Surrogate-model predictions

Task: estimate the estimated r2SCAN+rVV10 result for the ZrCoBi(110)/GeS(100) interface.
Answer: interface separation energy 1.18 J/m^2

Q: What does estimated r2SCAN+rVV10 give for the Hf2S(0001)/Ta2B(101) interface?
A: The interface separation energy is 4.55 J/m^2.